# A fitted model's guesses for known or invented materials (not calculations)

- P6422 TaSi2(10-10) on P4/nmm SnO(001): ML-r²SCAN+rVV10 with HSE06 band edges (remark: this method failed a lab check) electron barrier -0.15 eV
- ZrTi6Al5Cd9Co [Cmcm]: ML-r2SCAN formation energy -0.22 eV per atom
- a-In19Sb17As5Se59: ML-r2SCAN (remark: a learned potential made the glass) static dielectric constant 23.9
- KNb0.5Sb0.5O3/LaScO3 interface, pseudomorphic on SrSnO3(001): an ML model of a dielectric-dependent hybrid + spin-orbit coupling (remark: this method failed a lab check) electron barrier from the first layer into the second 2.15 eV
- InAsP (87.5% P)/InGaAs (62.5% In) interface, pseudomorphic on GaSb(110): ML-HSE06 + spin-orbit coupling (remark: this method failed a lab check) electron barrier from the first layer into the second -0.33 eV
- amorphous Hf63Zr20Si17 oxynitride with 35% N: ML-r²SCAN+rVV10 (remark: a learned potential made the glass) density 7.95 g/cm³
- LuAl(BO3)2 [R-3], V_O⁰, O-rich chemical potentials: ML-r2SCAN formation energy 6.95 eV
- BeSe [F-43m], 300 K: ML-r2SCAN isotopically pure lattice thermal conductivity 164 W/(m K)
- K4LiPu3O12 [Im-3m]: ML-r2SCAN electronic permittivity by r2SCAN 5.15
- Ta5B6–Si(110) interface, with Be segregated at the interface: ML-r2SCAN interface energy 1.37 J/m²
- amorphous Ge13Ga5Te69Se13: ML-HSE06 (remark: a learned potential made the glass) estimated gap without tail states 1.34 eV
- ordered Sr1.5Ca0.5Te [P4mm]: ML-r2SCAN bulk modulus 26.0 GPa
- Rh(111) bonded to TiAl-terminated antiperovskite-type Ti3AlN(001): ML-r²SCAN+rVV10 (remark: this method failed a lab check) work of separation 5.10 J/m²
- ordered Ba3Mg2BeAs3.5P0.5 [P63mc]: ML-evGW0 estimated band gap 1.83 eV
- BaTe2Pd24 [R3], V_Pd⁰, Pd-rich chemical potentials: ML-r²SCAN+rVV10 formation energy 0.34 eV
- Ca3(AsO4)2 [R-3m]: ML-HSE06 estimated band gap 6.09 eV